Values estimated by a neural network for possibly hypothetical materials (not first-principles results)

Calculations on Ti3B3Se in Cmcm, no. 63 with ML-r²SCAN+rVV10 yield a shear modulus of elasticity of 147 GPa. Calculations on amorphous As40Te52Se8 with ML-HSE06 (remark: a learned potential made the glass) yield an estimated bandgap without tail states of 1.40 eV.